{"compound": "Sb3H3S2O4", "space_group": "P21/c", "method": "ML-r2SCAN+U", "remark": "without LO-TO splitting", "ω_max(Γ) [cm⁻¹]": 3753}
{"compound": "La7ThTa7SiO32", "space_group": "P1", "method": "ML-r2SCANh", "remark": "without LO-TO splitting", "ω_max(Γ) [cm⁻¹]": 926}
{"compound": "Mn4Sb2O9", "space_group": "P-3c1", "method": "ML-r2SCAN+U", "remark": "without LO-TO splitting", "ω_max(Γ) [cm⁻¹]": 673}
{"compound": "monoclinic BaY4Ti4CoO15", "space_group": "P2/c", "method": "ML-r2SCAN+U", "remark": "without LO-TO splitting", "ω_max(Γ) [cm⁻¹]": 737}
{"compound": "trigonal Al2SnI2", "space_group": "P-3m1", "method": "ML-r2SCAN+rVV10", "remark": "without LO-TO splitting", "ω_max(Γ) [cm⁻¹]": 379}
{"compound": "triclinic K10Mg2H8Br5Cl3", "space_group": "P-1", "method": "ML-r2SCANh", "remark": "without LO-TO splitting", "ω_max(Γ) [cm⁻¹]": 1554}
{"compound": "orthorhombic LiNb2O4", "space_group": "Pbcm", "method": "ML-r2SCAN meta-GGA", "remark": "without LO-TO splitting", "ω_max(Γ) [cm⁻¹]": 722}
{"compound": "tetragonal TlLu3V4O16", "space_group": "P-4m2", "method": "ML-r2SCAN meta-GGA", "remark": "without LO-TO splitting", "ω_max(Γ) [cm⁻¹]": 921}
{"compound": "monoclinic ZnAl4ZrN6", "space_group": "Cm", "method": "ML-r2SCANh", "remark": "without LO-TO splitting", "ω_max(Γ) [cm⁻¹]": 802}
{"compound": "monoclinic PrTbYAlO6", "space_group": "P21", "method": "ML-HSE06 hybrid DFT", "remark": "without LO-TO splitting", "ω_max(Γ) [cm⁻¹]": 706}
{"compound": "orthorhombic Mn3SiSe5", "space_group": "Pmn21", "method": "ML-r2SCAN meta-GGA", "remark": "without LO-TO splitting", "ω_max(Γ) [cm⁻¹]": 436}
{"compound": "Ta2Tc5Ge2", "space_group": "P3m1", "method": "ML-r2SCAN meta-GGA", "remark": "without LO-TO splitting", "ω_max(Γ) [cm⁻¹]": 288}
{"compound": "rhombohedral MgTeO3·6H2O", "space_group": "R3", "method": "ML-r2SCAN+rVV10", "remark": "without LO-TO splitting", "ω_max(Γ) [cm⁻¹]": 3477}
{"compound": "hexagonal WN2", "space_group": "P-6m2", "method": "ML-r2SCAN meta-GGA", "remark": "without LO-TO splitting", "ω_max(Γ) [cm⁻¹]": 963}
{"compound": "tetragonal YWO4", "space_group": "I4122", "method": "ML-r2SCAN+U", "remark": "without LO-TO splitting", "ω_max(Γ) [cm⁻¹]": 847}
{"compound": "cubic Sr3Nb2Se8", "space_group": "P-43m", "method": "ML-r2SCANh", "remark": "without LO-TO splitting", "ω_max(Γ) [cm⁻¹]": 314}
{"compound": "triclinic MnTe6C2O15", "space_group": "P-1", "method": "ML-r2SCAN+U", "remark": "without LO-TO splitting", "ω_max(Γ) [cm⁻¹]": 1432}
{"compound": "BaFe(CO3)2", "space_group": "I422", "method": "ML-r2SCAN+U", "remark": "without LO-TO splitting", "ω_max(Γ) [cm⁻¹]": 1458}
{"compound": "tetragonal LiGeBO4", "space_group": "I-4", "method": "ML-r2SCAN meta-GGA", "remark": "without LO-TO splitting", "ω_max(Γ) [cm⁻¹]": 995}
{"compound": "orthorhombic Mg2Sn5O12", "space_group": "I222", "method": "ML-r2SCAN meta-GGA", "remark": "without LO-TO splitting", "ω_max(Γ) [cm⁻¹]": 723}
{"compound": "HgWO3F2", "space_group": "P21/m", "method": "ML-PBEsol+U", "remark": "without LO-TO splitting", "ω_max(Γ) [cm⁻¹]": 982}
{"compound": "Gd6In2Hg4WO19", "space_group": "Cc", "method": "ML-r2SCAN meta-GGA", "remark": "without LO-TO splitting", "ω_max(Γ) [cm⁻¹]": 740}
{"compound": "RbLiSe", "space_group": "P4/nmm", "method": "ML-r2SCAN meta-GGA", "remark": "without LO-TO splitting", "ω_max(Γ) [cm⁻¹]": 357}
{"compound": "Tl2ThTe3", "space_group": "P21/m", "method": "ML-r2SCAN+rVV10", "remark": "without LO-TO splitting", "ω_max(Γ) [cm⁻¹]": 145}